Approximate values: calculated results with some random noise added.

Using approximate hybrid DFT (HSE06), we find that the metastable transition level below conduction band (-1/-2) for Al replacing Si complexed with P replacing Si in zircon-type ZrSiO4 is about 0.6 eV.
When N replacing O complexed with Ti replacing Hf in polar orthorhombic HfO2 (No. 29) is treated with approximate hybrid DFT (HSE06), the metastable transition level below conduction band (+1/0) is 3.7 eV.
Approximate hybrid DFT (HSE06) puts the metastable transition level below conduction band (+2/+1) for a vacancy of O next to interstitial H in rhombohedral LaAlO3 (R-3c) (remark: the atom fills the vacancy) at about 5.13 eV.
Our approximate hybrid DFT (HSE06) estimate of the metastable transition level below conduction band (-1/-2) for Ga replacing Si complexed with P replacing Si in quartz (SiO2) (No. 154) (remark: the host may rearrange around Ga_Si–P_Si(-2)) is 1.04 eV.
Method: approximate hybrid DFT (HSE06); property: metastable transition level below conduction band (0/-1); structure: C replacing Al complexed with Hf replacing Al in α-Al2O3 (No. 167) (remark: C_Al–Hf_Al(0) has rearranged away from the named sites); value: 1.83 eV.
For a system consisting of C replacing Al complexed with Ti replacing Al in sapphire (Al2O3), the approximate hybrid DFT (HSE06) metastable transition level below conduction band (+2/+1) is about 3.6 eV.
